Estimated by a model fitted to DFT

| formula | functional | remark | result |
|---|---|---|---|
| P4/mmm MnPt(001) on P63/mmc WSe2(0001) | estimated r²SCAN+rVV10 | this method failed a lab check: work of separation | ideal work of separation (W_sep) 1.06 J m-2 |
| K2PdCl4 (100) with a Cu (110) overlayer | estimated r²SCAN+rVV10 | this method failed a lab check: work of separation | ideal work of separation (W_sep) 0.75 J m-2 |
| BaZnO2 (10-10) with an YOF (0001) overlayer | estimated r²SCAN+rVV10 | - | ideal work of separation (W_sep) 0.89 J m-2 |
| Ni (111) coating on paratellurite-structured TeO2 (101) | estimated r²SCAN+rVV10 | this method failed a lab check: a work of adhesion's change between two substrates | separation work 1.36 J m-2 |
| Au (111) coating on La-terminated X1 oxyorthosilicate-structured La2SiO5 (010) | estimated r²SCAN+rVV10 | this method failed a lab check: a work of adhesion's change between two substrates | separation work 0.88 J m-2 |
| FeP2 (010) with a SnWO4 (010) overlayer | estimated r²SCAN+rVV10 | - | ideal work of separation (W_sep) 0.81 J m-2 |
| tetragonal MoO2 (100) with a Cd (0001) overlayer | estimated r²SCAN+rVV10 | - | ideal work of separation (W_sep) 0.72 J m-2 |
| Pt5Se4 (001) with a Cu15Si4 (110) overlayer | estimated r²SCAN+rVV10 | - | ideal work of separation (W_sep) 2.11 J m-2 |
| RbYS2 (10-11) with an YMg (110) overlayer | estimated r²SCAN+rVV10 | this method failed a lab check: work of separation | ideal work of separation (W_sep) 0.65 J m-2 |
| Pm-3m AuZn(110) on I-42d CuInSe2(101) | estimated r²SCAN+rVV10 | this method failed a lab check: work of separation | ideal work of separation (W_sep) 1.02 J m-2 |
| Y(0001) on TiC(110) (rock salt structure) | estimated r²SCAN+rVV10 | this method has passed no lab check, and failed one on pairs that react | separation work 4.27 J m-2 |
| P4/mmm CoPt(001) on Fm-3m Cu(100) | estimated r²SCAN+rVV10 | - | ideal work of separation (W_sep) 3.6 J m-2 |
| NdTe (100) with a HfSi (210) overlayer | estimated r²SCAN+rVV10 | - | ideal work of separation (W_sep) 1.31 J m-2 |
| Ta (100) with a BaPd (010) overlayer | estimated r²SCAN+rVV10 | - | ideal work of separation (W_sep) 2.01 J m-2 |
| tetragonal BaTiO3 (110) with a Ni3S2 (10-11) overlayer | estimated r²SCAN+rVV10 | this method failed a lab check: work of separation | ideal work of separation (W_sep) 1.1 J m-2 |
| UO3 (100) with a NdSe (100) overlayer | estimated r²SCAN+rVV10 | this method failed a lab check: work of separation | ideal work of separation (W_sep) 2.29 J m-2 |